compound  space group  functional  remark  result
TaNi5Pt6  Cmmm, no. 65  ML-HSE06  -  estimated VBM–CBM gap 0.00 eV
non-crystalline B22Co67Si11  -  ML-r2SCAN  a learned potential made the glass; the modulus is about 15% above a fully relaxed glass's  modulus of elasticity 194 GPa
Ga19S24Sb17Se40 glass  -  ML-r2SCAN+D3  a learned potential made the glass  energy of formation (E_form) -0.39 eV atom⁻¹
CaSr7Ti8O24  Pm-3m  ML-HSE06  -  high-frequency relative permittivity 5.11